Calculated results with some random noise added

Crystal & System & Theory & Remark & Charge-state transition level (1-/3-) under the CBM [eV] \\
\hline
m-hafnium oxide & vacancy–Li complex (v_{Hf}–Liᵢ) & approximate hybrid DFT (HSE06) & the atom fills the vacancy & 4.27 \\